| compound | method | remark | electron barrier [eV] |
|---|---|---|---|
| TiTe on GaSb(110) | ML-r²SCAN with HSE06 band edges | this method failed a lab check | 0.42 |
| Ti$_3$Ir/cadmium sulfide (000$\bar{1}$) stack | ML-r²SCAN with HSE06 band edges | this method failed a lab check | 0.33 |